Estimates for ideal, clean interfaces

{"compound": "orthorhombic Ba2ZnAs2 (010) deposited on monoclinic Ga2O3 (100)", "method": "ML-r²SCAN+rVV10", "separation work [J m-2]": 0.7}